{"formula": "marcasite-type CuSe2(010) contact on cubic InAs(110)", "xc": "ML-r2SCAN+rVV10 with HSE06 band edges", "remark": "this method failed a lab check", "Schottky barrier Φ_n [eV]": -0.18}
{"formula": "R32 Ni3Se2(10-11) on Fd-3m Si(111), fit 2", "xc": "ML-r2SCAN+rVV10 with HSE06 band edges", "remark": "this method failed a lab check", "Schottky barrier Φ_n [eV]": 0.61}
{"formula": "Pm-3m SrTl(100) on I41/a CaWO4(112), fit 3", "xc": "ML-r2SCAN+rVV10 with HSE06 band edges", "remark": "this method failed a lab check", "Schottky barrier Φ_n [eV]": 0.45}
{"formula": "bcc Nb(110) contact on cubic InSb(100)", "xc": "ML-r2SCAN+rVV10 with HSE06 band edges", "remark": "this method failed a lab check", "Schottky barrier Φ_n [eV]": -0.03}
{"formula": "monoclinic Ni3Sn4(100) contact on tetragonal NdOBr(001)", "xc": "ML-r2SCAN+rVV10 with HSE06 band edges", "remark": "this method failed a lab check; 4f levels left out", "Schottky barrier Φ_n [eV]": 1.61}
{"formula": "I4/mcm Ir3Si(001) on I4/mmm BaO2(001)", "xc": "ML-r2SCAN+rVV10 with HSE06 band edges", "remark": "this method failed a lab check", "Schottky barrier Φ_n [eV]": 2.78}
{"formula": "Cmcm ScSi(111) on P42/nmc HfO2(001)", "xc": "ML-r2SCAN+rVV10 with HSE06 band edges", "remark": "this method failed a lab check", "Schottky barrier Φ_n [eV]": 1.50}
{"formula": "cubic TiW(111) [bcc (111)] contact on anti-Ruddlesden–Popper Ca4Bi2O(001)", "xc": "ML-r2SCAN+rVV10 with HSE06 band edges", "remark": "this method failed a lab check", "Schottky barrier Φ_n [eV]": 0.46}